Machine-learning estimates, not calculations

According to ML-predicted r²SCAN+rVV10, a film of Ce(001) on B-terminated aluminium diboride-type ScB2(0001) (remark: this method has passed no lab check, and failed one on pairs that react) has an ideal work of separation (W_sep) of 5.12 J m⁻².
At the ML-predicted r²SCAN+rVV10 level, CoSi2(110) deposited on rhombohedral Ga2O3(01-12) (remark: this method failed a lab check: work of separation) shows a separation work of 1.83 J m⁻².
At the ML-predicted r²SCAN+rVV10 level, Pd3S(001) deposited on Ti(0001) shows a separation work of 4.18 J m⁻².
According to ML-predicted r²SCAN+rVV10, monoclinic HfZrO4(10-2) [ferroelectric hafnia (210)] deposited on MgTiO3(01-12) has a separation work of 2.11 J m⁻².
According to ML-predicted r²SCAN+rVV10, TiSb2(112) deposited on NbBO4(100) (remark: this method failed a lab check: work of separation) has a separation work of 1.61 J m⁻².
According to ML-predicted r²SCAN+rVV10, P-62m TaN(10-10) on P-3m1 Ta2C(10-10) has a separation work of 5.64 J m⁻².
According to ML-predicted r²SCAN+rVV10, Zn(0001) deposited on AlNbO4(20-1) (remark: this method failed a lab check: work of separation) has a separation work of 0.33 J m⁻².
According to ML-predicted r²SCAN+rVV10, CuZn(110) on Zr-ended CaZrO3(010) (orthorhombic perovskite structure) (remark: this method failed a lab check: a work of adhesion's change between two substrates) has an ideal work of separation (W_sep) of 1.08 J m⁻².
According to ML-predicted r²SCAN+rVV10, Mo3Ge(100) deposited on InSe(0001) (P63/mmc) (remark: this method failed a lab check: work of separation) has a separation work of 1.56 J m⁻².
According to ML-predicted r²SCAN+rVV10, Pm-3m HoHg(110) on Pm-3m HoMg(100) has a separation work of 2.06 J m⁻².
According to ML-predicted r²SCAN+rVV10, NaAlF4(010) deposited on SrO(100) has a separation work of 0.64 J m⁻².
According to ML-predicted r²SCAN+rVV10, Au(110) deposited on β-Co(110) has a separation work of 3.03 J m⁻².
According to ML-predicted r²SCAN+rVV10, Fe(100) deposited on DyCl3(010) (remark: this method failed a lab check: work of separation) has a separation work of 0.68 J m⁻².
According to ML-predicted r²SCAN+rVV10, Cmcm ZrSi2(010) on P43212 ZnP2(001) (remark: this method failed a lab check: work of separation) has a separation work of 1.97 J m⁻².
According to ML-predicted r²SCAN+rVV10, Mo2N(001) deposited on RuP2(010) (remark: this method failed a lab check: work of separation) has a separation work of 2.81 J m⁻².
According to ML-predicted r²SCAN+rVV10, a film of Al3Sc(111) on monoclinic tungsten trioxide-type WO3(−101) (remark: this method failed a lab check: a work of adhesion's change between two substrates) has an ideal work of separation (W_sep) of 1.43 J m⁻².
According to ML-predicted r²SCAN+rVV10, TiAl3(001) deposited on YSe(100) has a separation work of 1.56 J m⁻².
At the ML-predicted r²SCAN+rVV10 level, Y3Ge5(001) deposited on NbIr(101) shows a separation work of 3 J m⁻².
According to ML-predicted r²SCAN+rVV10, monoclinic BiVO4(010) deposited on Ca3BiN(100) has a separation work of 1.76 J m⁻².
According to ML-predicted r²SCAN+rVV10, hexagonal ZnS(10-10) deposited on RbSmSe2(0001) has a separation work of 0.26 J m⁻².
At the ML-predicted r²SCAN+rVV10 level, SrCl2(111) deposited on trigonal GeO2(10-11) shows a separation work of 0.75 J m⁻².
At the ML-predicted r²SCAN+rVV10 level, CaMgC2O6(21-34) deposited on CsN3(110) shows a separation work of 0.19 J m⁻².
At the ML-predicted r²SCAN+rVV10 level, In(110) deposited on SrGd2O4(001) (remark: this method failed a lab check: work of separation) shows a separation work of 0.77 J m⁻².
At the ML-predicted r²SCAN+rVV10 level, a film of K(110) on rock salt-type ZrC(001) (remark: this method has passed no lab check, and failed one on pairs that react) shows an ideal work of separation (W_sep) of 0.59 J m⁻².